Estimated by a model fitted to DFT

Within surrogate r²SCAN+rVV10, P-3m1 PdTe2(0001) on Pnma TiSi(210) is found to have a work of interfacial separation of 1.31 J/m2. Within surrogate r²SCAN+rVV10, the YCuS₂ (001)/LaNbO₄ (22-1) interface is found to have a work of interfacial separation of 0.66 J/m2. the RuGe (100)/GaP (100) interface was studied in surrogate r²SCAN+rVV10, where its work of interfacial separation equals 2.33 J/m2. the Ti₆Ge₅ (010)/YbSi₂ (10-11) interface was studied in surrogate r²SCAN+rVV10, where its work of interfacial separation equals 2.26 J/m2.